Machine-learning estimates for possibly hypothetical materials (not calculations).

ML-r2SCAN+rVV10 run on Ba5V3O13 (P-6, No. 174) finished: ΔHf = -3.1 eV/atom
ML-r²SCAN run on Ca2Rh3IrSb4 (P-4m2, No. 115) finished: ΔHf = -0.7 eV/atom
ML-r2SCAN+rVV10 run on SrCaTeSe (Pmmn, No. 59) finished: ΔHf = -2.2 eV/atom
ML-r2SCAN+rVV10 run on Y3CuGeSe7 (P63, No. 173) finished: ΔHf = -1.5 eV/atom